Machine-learning estimates, not calculations

Calculations on the Sc–O complex (Sc_Si–Oᵢ) in β-Si₃N₄ (P6₃/m, no. 176) with ML-predicted DFT-HSE06 yield an association energy (positive means attraction) for neutral pair from neutral constituents of 1.13 eV. With ML-predicted DFT-HSE06, we obtain for Ge on Si's site next to Li on Si's site in α-quartz SiO2 (P3221) an association energy (positive means attraction) for Ge_Si× + Li_Si′′ → (Ge_Si–Li_Si)′′ of 0.25 eV. With ML-estimated DFT-HSE06, we obtain for the Sc–N complex (Sc_Ga–Nᵢ) in monoclinic Ga₂O₃ an association energy (positive means attraction) for Sc_Ga× + Nᵢ• → (Sc_Ga–Nᵢ)• of 0.14 eV. Calculations on the Mn–N complex (Mnᵢ–Nᵢ) in monoclinic HfO₂ with ML-estimated DFT-HSE06 yield an association energy (positive means attraction) for neutral pair from neutral constituents of 2.21 eV.